Machine-learning estimates, not calculations

estimated r2SCAN+rVV10 predicts that VTc(100) [Pm-3m] on SnSe<sub>2</sub>(0001) [P-3m1] (remark: this method failed a lab check: work of separation) has a work of separation of 3.72 J m-2. estimated r2SCAN+rVV10 predicts that a film of Zn(0001) on Mo<sub>2</sub>N(100) (remark: this method has passed no lab check, and failed one on pairs that react) has a work of separation of 2.4 J m-2.